Fm-3m Au(111) on Pmn21 Cu2CdSiSe4(010), fit 2 was studied in ML-r2SCAN+rVV10 (remark: this method failed a lab check), where its work of separation (WoS) equals 0.82 J m⁻². the platinum(110)/ML gallium(II) sulfide contact was studied in ML-r2SCAN+rVV10, where its ideal work of separation (unrelaxed) equals 1.27 J m⁻². cubic iron(110) on orthorhombic tin monosulfide (100) was studied in ML-r2SCAN+rVV10 with HSE06 band edges (remark: this method failed a lab check), where its n-SBH equals 0.39 eV. Within ML-hybrid DFT (HSE06), Na₃AgPb₂O₆ (No. 12) is found to have a predicted band gap of 0.97 eV. Within ML-r2SCAN+rVV10, amorphous Te-O-N (N/(N+O) = 0.54) (remark: a learned potential made the glass) is found to have a formation energy per atom of -0.47 eV atom⁻¹. Within ML-DFT (r2SCAN), palladium monogermanide on an AlGaAs₂(110) substrate is found to have an interfacial energy σ of 0.83 J m⁻². MgFeCoIr₄ (No. 216) was studied in ML-DFT (r2SCAN), where its Drude plasma energy ħΩ_p equals 3.52 eV. Within ML-DFT (r2SCAN), SrAg₂SnS₄ (No. 194) is found to have a compression modulus of 58 GPa. Within ML-DFT (r2SCAN), NbNi₃S₄ (No. 81) is found to have a Drude plasma energy ħΩ_p of 0.82 eV. a Rh₃Ag electrode on a-ZrO₂, interfacial oxygen 4.5 nm⁻² was studied in ML-DFT (r2SCAN) (remark: a learned potential made the glass), where its work of separation W_sep without relaxation equals 2.21 J m⁻². Within ML-r2SCAN+rVV10, bilayer ZnBi2S4 (remark: this method failed a lab check) is found to have a reversible work of separation per unit interface area of 0.406 J m⁻². Ti₂Mo₂C₃As₂ (No. 164) was studied in ML-DFT (r2SCAN), where its compression modulus equals 163 GPa. Ge2S (Pnnm) was studied in ML-r2SCAN, quasi-harmonic to first order, where its r2SCAN-calculated average linear thermal expansivity at T = 300 K equals 11.7 10⁻⁶/K. a (001)-oriented AsSbS surface (No. 129) was studied in an ML model of the study of adsorption in HSE06 (starting from r2SCAN's structures), where its E_ads(Cl) from HSE06 equals 0.28 eV. antifluorite dirhodium phosphide (111) on tetragonal Sr₂ZnN₂(001) was studied in ML-r2SCAN+rVV10 with HSE06 band edges (remark: this method failed a lab check), where its n-SBH equals 0.93 eV. Substitutional Al on the Zr site (AlZr) in Zr(SeO₄)₂ (No. 62) (at the chemical potential limit most favorable to the defect) was studied in ML-r2SCAN with HSE06 band edges (remark: further charges may be stable), where its midgap formation energy equals 1.41 eV. Within ML-r2SCANh, Be₂Ga₆PtO₁₁ (No. 131) is found to have a low-frequency dielectric constant of 10.5. a Zr₃Cd electrode on a-Al₂O₃, interfacial oxygen 2 nm⁻² was studied in ML-DFT (r2SCAN) (remark: a learned potential made the glass), where its work of separation W_sep without relaxation equals 2.72 J m⁻². Within ML-DFT (r2SCAN), TaCr2AlC2 (P63/mmc) is found to have a G-modulus of 132 GPa. Within ML-G0W0 with spin-orbit coupling, LiPrSi2O6 (C2/c) (remark: 4f levels left out) is found to have a predicted band gap of 8.11 eV. Rb3Au3Bi2 (R-3m) was studied in ML-r2SCAN+rVV10, where its hole effective mass equals 0.54 m0. Within ML-r2SCAN+rVV10, amorphous SiYLaOx (Si:Y:La = 77:16:7) (remark: a learned potential made the glass) is found to have a mass per unit volume of 3.08 g/cm^3. the tantalum nitride (100)/ML platinum disulfide contact was studied in ML-r2SCAN+rVV10 with HSE06 band edges (remark: this method failed a lab check), where its n-SBH equals 1.13 eV. amorphous gallium zinc indium oxide (Ga₀.₃₈Zn₀.₃₄In₀.₂₈O₁.₃₃) was studied in ML-r2SCAN+rVV10 (remark: a learned potential made the glass), where its mass per unit volume equals 5.84 g/cm^3.